Calculated results with some random noise added

wurtzite BeO, F-on-O substitution and F at a site normally held by O side by side; approximate HSE06; pair binding energy (F_O(+1) + F_O(+1) → F_O–F_O(+2)): -0.88 eV
zinc-blende GaSb (F-43m), nearest-neighbour pair of the V_Sb defect and Zn at a site normally held by Ga; approximate HSE06 (remark: v_Sb can rearrange into a lower defect); binding energy when E_F lies at mid-gap: 0.65 eV
wurtzite GaN (P63mc), Li_Ga-Zn_Ga complex; approximate HSE06 (remark: the host may rearrange around Li_Ga–Zn_Ga(0)); binding energy (positive if they attract) (between neutral defects): 0.85 eV
monoclinic ZrO2 (P21/c), Mg_Zr-Sc_Zr pair; approximate HSE06; binding energy (positive if they attract) (Fermi level at the conduction band's bottom): -0.28 eV